Estimated by a model fitted to DFT

Task: estimate the surrogate HSE06 result for a nearest-neighbor pair of Si in place of one O atom and substitutional Li on the Ti sublattice in rutile TiO2 (remark: shallow levels aren't counted).
Answer: depth of the +3/+1 level below the CBM 1.12 eV

Task: estimate the estimated HSE06 result for one Cl atom in place of a host As atom adjacent to interstitial Cu in cubic GaAs (remark: shallow levels aren't counted).
Answer: ε(+3/+1) measured down from the conduction band edge 0.91 eV

Q: What does ML-HSE06 give for the first-neighbour pair formed by substitutional Se on the C site and the Ge_C substitutional defect in diamond (remark: shallow levels aren't counted)?
A: The E_C − ε(+2/+1) is 2.9 eV.

Task: estimate the ML-estimated HSE06 result for Cd on Al's site next to Ga on Al's site in α-Al2O3 (remark: shallow levels aren't counted).
Answer: -1/-3 thermodynamic level below the CBM 0.29 eV